Q: What does ML-r2SCAN+rVV10 give for LuSe₃ (2L) (remark: this method failed a lab check)?
A: The work of separation W_sep is 0.39 J m-2.

Q: What does ML-r2SCAN+rVV10 give for bilayer Ti2PS2 (remark: this method failed a lab check)?
A: The work of separation W_sep is 0.37 J m-2.

Task: estimate the ML-r2SCAN+rVV10 result for SiBi₂ (2L) (remark: this method failed a lab check).
Answer: work of separation W_sep 0.35 J m-2

Q: What does ML-r2SCAN+rVV10 give for Pd₃Cl₂ (2L) (remark: this method failed a lab check)?
A: The work of separation W_sep is 0.39 J m-2.

Task: estimate the ML-r2SCAN+rVV10 result for LuAgP₂Se₆ (2L) (remark: this method failed a lab check).
Answer: work of separation W_sep 0.26 J m-2

Task: estimate the ML-r2SCAN+rVV10 result for Ta₂MoS₆ (2L) (remark: this method failed a lab check).
Answer: work of separation W_sep 0.37 J m-2

Q: What does ML-r2SCAN+rVV10 give for SnTe (2L) (remark: this method failed a lab check)?
A: The work of separation W_sep is 0.39 J m-2.

Task: estimate the ML-r2SCAN+rVV10 result for ZnC₄H₂O₄(H₂O)₂ (2L) (remark: this method failed a lab check).
Answer: work of separation W_sep 0.62 J m-2